crystal, symmetry, functional, mean linear thermal expansion at 300 K [ppm/K]
GaBSb2, I-42d, ML-r2SCAN+rVV10, 5.9